Machine-learning estimates, not calculations

Formula  Space group  System  Theory  Remark  Result
β-Si3N4  -  Zr on the Si site beside an Ag_Si substitution  estimated HSE06  -  binding energy (positive if they attract) (Fermi level at mid-gap) 0.34 eV
baddeleyite-type HfO2  -  Li on the Hf site next to Zr on the Hf site  surrogate HSE06  shallow levels aren't counted  thermodynamic charge transition level (0/-1) from the valence band 1.12 eV
zinc-blende AlAs  F-43m  substitutional N on the As sublattice next to interstitial Be  estimated HSE06  shallow levels aren't counted  transition level below conduction band (+2/0) 1.19 eV
beta-SiC  -  complex of a Cl atom occupying a Si site and a V_C vacancy  surrogate HSE06  -  charge-conserving binding energy for Cl_Si(+1) + v_C(0) → Cl_Si–v_C(+1) 3.49 eV
beta-Ga2O3  C2/m  complex of Mo replacing a Ga atom and a K atom at an interstitial site  ML-HSE06  -  complex binding energy for total charge +1 0.11 eV
rutile GeO2  -  C_Ge-Mn_Ge pair  estimated HSE06  -  binding energy evaluated at the valence band's top 0.6 eV
LiTaO3  -  Pt in interstitial configuration in charge state 0, rhombohedral  ML-estimated r2SCAN  -  energy barrier for diffusion (excluding formation) 1.12 eV
zinc-blende CdTe  -  Mg occupying one Cd site with P occupying one Te site as its nearest neighbour  surrogate HSE06  -  binding energy evaluated at the valence band's top 0.29 eV
α-quartz SiO2  P3221  Zr on the Si site next to an extra, interstitial Si atom  surrogate HSE06  -  neutral-state association energy 0.98 eV
TaC  Fm-3m  Ba migration by the vacancy mechanism, rock-salt, on Ta's site, paired with a vacancy of Ta  ML-estimated r2SCAN  -  migration enthalpy 4.82 eV
wurtzite GaN  -  In on Ga's site next to a vacancy of Ga  ML-predicted HSE06  -  association energy for In_Ga(0) + v_Ga(-1) → In_Ga–v_Ga(-1) 0.14 eV
bulk 2H-WS2  -  Be at a site normally held by W paired with one Cl atom in an interstitial position at nearest-neighbour distance  estimated HSE06  shallow levels aren't counted  thermodynamic -1/-2 level above the valence band 0.96 eV
TiC  Fm-3m  interstitial F atoms, rock-salt  ML-estimated r2SCAN  -  migration barrier 2.23 eV
diamond-cubic Ge  -  single Sb atom replacing Ge and the Pd_Ge substitutional defect on neighbouring sites  estimated HSE06  shallow levels aren't counted  0/-1 ionization level above the VBM 0.41 eV
α-SnO  -  one As atom in place of a host Sn atom immediately neighbouring one Mg atom in place of a host Sn atom  ML-HSE06  shallow levels aren't counted  +1/-1 level, VBM-referenced 0.26 eV
wurtzite AlN  -  substitutional C on the Al sublattice paired with substitutional Y on the Al sublattice  estimated HSE06  -  charge-neutral pair binding energy 0.87 eV
α-Al2O3  -  N_int with charge +1  ML-predicted r2SCAN  -  rate-limiting migration barrier 2.58 eV
zinc-blende GaAs  F-43m  nearest-neighbour configuration of the Ag_Ga substitutional defect and the B-on-Ga substitution  ML-predicted HSE06  -  association energy for Ag_Ga(-1) + B_Ga(0) → Ag_Ga–B_Ga(-1) 0.18 eV
monoclinic ZrO2  -  C on the Zr sublattice and substitutional Nb on the Zr site on neighbouring sites  surrogate HSE06  shallow levels aren't counted  depth of the +3/+2 level below the CBM 4.89 eV
rhombohedral LaAlO3  -  N atom at an interstitial site [-1]  surrogate r2SCAN  -  diffusion barrier 1.29 eV
BN  F-43m  complex of a zirconium atom occupying a boron site and a Ni_i interstitial  ML-HSE06  -  energy gain upon Zr_B(+1) + Ni_i(+2) → Zr_B–Ni_i(+3) -1.06 eV
bixbyite In2O3  -  boron on the indium site next to a Zn_In substitution  ML-HSE06  -  binding energy with the Fermi level at the conduction band's bottom 0.12 eV
diamond cubic Si  Fd-3m  complex of a beryllium atom occupying a silicon site and substitutional tin on the silicon sublattice  estimated HSE06  -  pair binding energy at total charge 0 0.57 eV
fluorite CaF2  -  nearest-neighbor pair of a F_i interstitial and S in place of one F atom  estimated HSE06  -  energy gain upon S_F(+1) + F_i(-1) → S_F–F_i(0) 2.17 eV